{"formula": "Fm-3m SrO(100) on Pnma BiCuS2(001)", "xc": "ML-r²SCAN+rVV10 with HSE06 band edges", "valence band discontinuity ΔEv (positive if higher in the film) [eV]": -0.42}
{"formula": "cubic GaP(100)/orthorhombic TaVO₅(100) heterointerface", "xc": "ML-r²SCAN+rVV10 with HSE06 band edges", "valence band discontinuity ΔEv (positive if higher in the film) [eV]": 2.96}
{"formula": "tetragonal HfO₂(001)/monoclinic Sb₂AsS₂(20-1) heterointerface", "xc": "ML-r²SCAN+rVV10 with HSE06 band edges", "valence band discontinuity ΔEv (positive if higher in the film) [eV]": -4.32}
{"formula": "F-43m BeSe(110) on Fm-3m CaSe(100), fit 2", "xc": "ML-r²SCAN+rVV10 with HSE06 band edges", "valence band discontinuity ΔEv (positive if higher in the film) [eV]": -0.71}
{"formula": "orthorhombic Ag₃AsS₄(010)/scheelite CaWO₄(112) heterointerface, lattice match 2", "xc": "ML-r²SCAN+rVV10 with HSE06 band edges", "valence band discontinuity ΔEv (positive if higher in the film) [eV]": 2.39}
{"formula": "P21/c Ca3WO6(001) on Pnma Sb2S3(100)", "xc": "ML-r²SCAN+rVV10 with HSE06 band edges", "valence band discontinuity ΔEv (positive if higher in the film) [eV]": -2.04}
{"formula": "hexagonal BeO(10-10)/cubic GaAs(100) heterointerface, lattice match 2", "xc": "ML-r²SCAN+rVV10 with HSE06 band edges", "valence band discontinuity ΔEv (positive if higher in the film) [eV]": -4.49}
{"formula": "F-43m GaAs(110) on Pm-3m BaSnO3(100)", "xc": "ML-r²SCAN+rVV10 with HSE06 band edges", "valence band discontinuity ΔEv (positive if higher in the film) [eV]": 2.37}
{"formula": "antiperovskite Sr₃BiN(110)/tetragonal CuGaS₂(110) heterointerface", "xc": "ML-r²SCAN+rVV10 with HSE06 band edges", "valence band discontinuity ΔEv (positive if higher in the film) [eV]": 1.56}
{"formula": "zircon-type GdVO₄(110)/anti-PbCl2-type Cs₂S(001) heterointerface", "xc": "ML-r²SCAN+rVV10 with HSE06 band edges", "remark": "4f levels left out", "valence band discontinuity ΔEv (positive if higher in the film) [eV]": -3.33}
{"formula": "hexagonal CaTa₄O₁₁(11-20)/orthorhombic Si₂N₂O(010) heterointerface", "xc": "ML-r²SCAN+rVV10 with HSE06 band edges", "valence band discontinuity ΔEv (positive if higher in the film) [eV]": -1.00}
{"formula": "cubic BaF₂(110)/rock-salt HoN(100) heterointerface", "xc": "ML-r²SCAN+rVV10 with HSE06 band edges", "remark": "4f levels left out", "valence band discontinuity ΔEv (positive if higher in the film) [eV]": -5.90}
{"formula": "P-3m1 SrZn2As2(10-11) on Fd-3m Si(100), fit 2", "xc": "ML-r²SCAN+rVV10 with HSE06 band edges", "valence band discontinuity ΔEv (positive if higher in the film) [eV]": 0.21}
{"formula": "monoclinic Lu₂SiO₅(10-1)/orthorhombic Sr₃Sn₂O₇(100) heterointerface", "xc": "ML-r²SCAN+rVV10 with HSE06 band edges", "valence band discontinuity ΔEv (positive if higher in the film) [eV]": -0.33}
{"formula": "cubic K₂PtCl₆(100)/orthorhombic GeSe(100) heterointerface", "xc": "ML-r²SCAN+rVV10 with HSE06 band edges", "valence band discontinuity ΔEv (positive if higher in the film) [eV]": -1.86}
{"formula": "cubic PbTiO₃(100)/zircon-type NbBO₄(110) heterointerface", "xc": "ML-r²SCAN+rVV10 with HSE06 band edges", "valence band discontinuity ΔEv (positive if higher in the film) [eV]": 1.39}
{"formula": "tetragonal HgI₂(001)/orthorhombic GeSe(001) heterointerface", "xc": "ML-r²SCAN+rVV10 with HSE06 band edges", "valence band discontinuity ΔEv (positive if higher in the film) [eV]": -1.36}
{"formula": "TiSi2-type RuAl₂(001)/tetragonal AlInP₂(100) [zincblende (110)] heterointerface", "xc": "ML-r²SCAN+rVV10 with HSE06 band edges", "valence band discontinuity ΔEv (positive if higher in the film) [eV]": 1.41}
{"formula": "cubic Xe(110)/emplectite BiCuS₂(001) heterointerface", "xc": "ML-r²SCAN+rVV10 with HSE06 band edges", "valence band discontinuity ΔEv (positive if higher in the film) [eV]": -2.14}
{"formula": "cubic Li₂S(111)/cubic BaSnO₃(110) heterointerface", "xc": "ML-r²SCAN+rVV10 with HSE06 band edges", "valence band discontinuity ΔEv (positive if higher in the film) [eV]": 2.05}
{"formula": "orthorhombic Sb₂Se₃(100)/cubic Si(100) heterointerface, lattice match 4", "xc": "ML-r²SCAN+rVV10 with HSE06 band edges", "valence band discontinuity ΔEv (positive if higher in the film) [eV]": -0.26}
{"formula": "Fm-3m Mg2Si(110) on Pca21 PtGeSe(010)", "xc": "ML-r²SCAN+rVV10 with HSE06 band edges", "valence band discontinuity ΔEv (positive if higher in the film) [eV]": 0.39}
{"formula": "Fm-3m CeO2(111) on Pnnm Bi2O2S(110)", "xc": "ML-r²SCAN+rVV10 with HSE06 band edges", "valence band discontinuity ΔEv (positive if higher in the film) [eV]": -2.12}
{"formula": "P31c Si3N4(10-10) on F-43m ScPtSb(110), fit 2", "xc": "ML-r²SCAN+rVV10 with HSE06 band edges", "valence band discontinuity ΔEv (positive if higher in the film) [eV]": -2.45}